Neural-network predictions for possibly hypothetical materials (not first-principles results)

1. GaAs in P63mc, F on As's site, in the growth that favours it most: ML-r2SCAN with HSE06 band edges (remark: further charges may be stable) midgap formation energy 2.2 eV
2. monolayer GeSe on Ru(10-11): ML-r2SCAN+rVV10 with HSE06 band edges (remark: this method failed a lab check) Φ_Bn 0.8 eV
3. glassy (SrO)0.561(Nb2O5)0.17(ZrO2)0.269: ML-r2SCAN+rVV10 (remark: a learned potential made the glass) ρ 4.7 g/cm3
4. AgRhSbO6 in P-3m1: ML-HSE06 predicted band gap 0.1 eV
5. La24Zn52Ga3Sn(11-20) surface in P63mc: ML-r2SCAN E_vac − E_F 3.2 eV
6. HfIr2Pt(103) surface in P4/mmm: ML-r2SCAN E_vac − E_F 4.6 eV
7. glassy Si0.53Al0.47O1.489N0.184: ML-r2SCAN+rVV10 (remark: a learned potential made the glass) ρ 2.7 g/cm3
8. Ta(110) on PrOBr(001): ML-r2SCAN+rVV10 (remark: this method failed a lab check) separation work 0.5 J/m2
9. Cu3Au(111) on a monoclinic tungsten trioxide-type WO3(001) substrate: ML-r2SCAN+rVV10 with HSE06 band edges Φ_Bn 0.3 eV
10. amorphous Si0.7Zr0.3O2 on monolayer MoTe2: ML-r2SCAN with hybrid band edges (remark: a learned potential made the glass; this method failed a lab check) conduction band discontinuity (Si0.7Zr0.3O2 minus MoTe2) 1.9 eV
11. Si3C in P-4m2: ML-r2SCAN+rVV10, quasi-harmonic to first order average linear CTE at 300 K (r2SCAN) 4 10⁻⁶/K
12. Fm-3m NaCl(100) on C2/m MnPS3(001): ML-r2SCAN+rVV10 with HSE06 band edges valence-band edge of NaCl above that of MnPS3 -0.8 eV